Surrogate-model predictions

surrogate HSE06 predicts that H at an interstitial site adjacent to vanadium at an interstitial site in cubic InP (space group F-43m, #216) (remark: shallow levels aren't counted) has a transition level above valence band (+1/0) of 1.14 eV.

ML-HSE06 gives an extra Cu atom between lattice sites with the N-on-O substitution as its nearest neighbour in baddeleyite (ZrO2) (remark: shallow levels aren't counted) a thermodynamic charge transition level (+6/+4) from the valence band of 1.14 eV.

ML-estimated HSE06 gives one H atom in an interstitial position as a nearest neighbour of interstitial Na in HfZrO4 (space group Pc) (an ordered alloy) (remark: shallow levels aren't counted) a transition level above valence band (+2/0) of 3.76 eV.

ML-predicted HSE06 gives a nearest-neighbor pair of a vacant Si site and a Re atom occupying a Si site in quartz (SiO2) (space group P3221) (remark: shallow levels aren't counted) a ε(0/-1) referenced to the valence band edge of 3.74 eV.

ML-estimated HSE06 gives Be on the Hf sublattice directly beside the Sr_Hf substitutional defect in polar orthorhombic HfO2 (space group Pca21) (remark: shallow levels aren't counted) a ε(-2/-4) above the valence band maximum of 2.23 eV.

surrogate HSE06 gives interstitial Co next to Nb occupying one In site in cubic In2O3 (remark: shallow levels aren't counted) a +3/+2 level relative to the VBM of 2.42 eV.

ML-estimated HSE06 gives the Ga monovacancy as a nearest neighbour of Cd on the Ga sublattice in β-Ga2O3 (space group C2/m) (remark: shallow levels aren't counted) a transition level above valence band (+1/0) of 1.47 eV.

ML-HSE06 hybrid DFT gives interstitial oxygen paired with interstitial vanadium in diamond cubic elemental silicon (space group Fd-3m) (remark: shallow levels aren't counted) a (+/0) thermodynamic transition level above the valence band edge of 1.1 eV.